{"compound": "SrY2HfSe6", "space_group": "C2/m", "method": "ML-r2SCAN+rVV10", "formation energy [eV/atom]": -2.0}
{"compound": "film of rhombohedral Bi₂Te₂S(0001) on cubic Mg₂Ge(110)", "method": "ML-r2SCAN+rVV10 with HSE06 band edges", "valence offset (film less substrate) [eV]": -0.9}